Estimated by a model fitted to DFT

[ML-predicted HSE06] β-gallia, Se_O-V_O: E_bind (Se_O•••• + V_O•• -> (Se_O-V_O)••••••, isolated defects minus complex) = -1.7 eV
[estimated HSE06] h-BN (P63/mmc), C on B's site next to In on B's site (remark: shallow levels aren't counted): (0/-1) defect level above the top of the valence band = 4.61 eV
[ML-predicted HSE06] rutile GeO2 (P42/mnm), W on Ge's site next to Zn on Ge's site (remark: shallow levels aren't counted): (+2/+1) defect level above the top of the valence band = 0.01 eV
[ML-predicted HSE06] w-aluminum nitride, Al_i-Ni_i (remark: shallow levels aren't counted): (0/-1) defect level above the top of the valence band = 5.15 eV